Neural-network predictions for real and hypothetical materials (not simulated directly).

ML-hybrid DFT (HSE06) run on rhombohedral Ba7Zr(BO3)6 (R-3), Zr-site Nb (Nb_Zr) (remark: further charges may be stable) finished: transition level ε(0/-) measured from the VBM = 4.0 eV